Machine-learning estimates, not calculations

crystal  theory  work of separation W_sep [J/m^2]
Ni (111) [Fm-3m]/SrHg (100) [Pm-3m]  ML-r2SCAN+rVV10  2.5
P-6m2 WN(0001) on Pm-3m TiIr3(111)  ML-r2SCAN+rVV10  7.6
ZrO2 (001) [P4_2/nmc]/CaCd2P2 (0001) [P-3m1]  ML-r2SCAN+rVV10  0.9
RbAlF4 (100) [P4/mbm]/AgCu2PS4 (110) [Pmn2_1]  ML-r2SCAN+rVV10  0.3